{"compound": "amorphous (Nb₂O₅)₀.₆₄₈(Ta₂O₅)₀.₂₀₄(ZrO₂)₀.₁₄₈", "method": "ML-r²SCAN+rVV10", "remark": "a learned potential made the glass", "mass per unit volume [g/cc]": 4.95}
{"compound": "amorphous W65Ge14Zn13In8 oxide", "method": "ML-r²SCAN+rVV10", "remark": "a learned potential made the glass", "mass per unit volume [g/cc]": 5.44}
{"compound": "amorphous (La₂O₃)₀.₆₀₇(In₂O₃)₀.₁₇₉(TeO₂)₀.₂₁₄", "method": "ML-r²SCAN+rVV10", "remark": "a learned potential made the glass", "mass per unit volume [g/cc]": 6.20}
{"compound": "amorphous Zn₂₂Sb₇₈", "method": "ML-r²SCAN+rVV10", "remark": "a learned potential made the glass", "mass per unit volume [g/cc]": 6.06}
{"compound": "amorphous Cu₇₃Mo₂₇", "method": "ML-r²SCAN", "remark": "a learned potential made the glass", "mass per unit volume [g/cc]": 9.26}
{"compound": "amorphous As₁₄Te₅₆S₃₀", "method": "ML-r²SCAN+rVV10", "remark": "a learned potential made the glass", "mass per unit volume [g/cc]": 4.77}
{"compound": "amorphous (Y₂O₃)₀.₃₀₇(SiO₂)₀.₆₀₁(GeO₂)₀.₀₉₂", "method": "ML-r²SCAN+rVV10", "remark": "a learned potential made the glass", "mass per unit volume [g/cc]": 3.96}
{"compound": "amorphous Hf46Si44Zr10 oxide", "method": "ML-r²SCAN+rVV10", "remark": "a learned potential made the glass", "mass per unit volume [g/cc]": 5.72}
{"compound": "amorphous Si86Ir14 oxynitride with 64% N", "method": "ML-r²SCAN+rVV10", "remark": "a learned potential made the glass", "mass per unit volume [g/cc]": 3.73}
{"compound": "amorphous Si₀.₈₆In₀.₀₇B₀.₀₇O₀.₃₆₆N₁.₀₄₂", "method": "ML-r²SCAN+rVV10", "remark": "a learned potential made the glass", "mass per unit volume [g/cc]": 3.15}
{"compound": "a-Y2O3-Nb2O5-La2O3-Al2O3 (molar ratio 54:18:15:13)", "method": "ML-r²SCAN+rVV10", "remark": "a learned potential made the glass", "mass per unit volume [g/cc]": 5.17}
{"compound": "amorphous (SiO₂)₀.₅₀₈(MgO)₀.₃₆₂(Al₂O₃)₀.₁₃", "method": "ML-r²SCAN+rVV10", "remark": "a learned potential made the glass", "mass per unit volume [g/cc]": 2.73}
{"compound": "amorphous (ZnO)₀.₄₇(SnO₂)₀.₃₃(WO₃)₀.₂", "method": "ML-r²SCAN+rVV10", "remark": "a learned potential made the glass", "mass per unit volume [g/cc]": 6.37}
{"compound": "amorphous Ge55Sb45 oxide", "method": "ML-r²SCAN+rVV10", "remark": "a learned potential made the glass", "mass per unit volume [g/cc]": 4.68}
{"compound": "amorphous Si₃₅S₆₅", "method": "ML-r²SCAN+rVV10", "remark": "a learned potential made the glass", "mass per unit volume [g/cc]": 2.05}
{"compound": "amorphous (Lu₂O₃)₀.₃₃₃(Ta₂O₅)₀.₃₃₃(ZrO₂)₀.₃₃₃", "method": "ML-r²SCAN+rVV10", "remark": "a learned potential made the glass", "mass per unit volume [g/cc]": 8.04}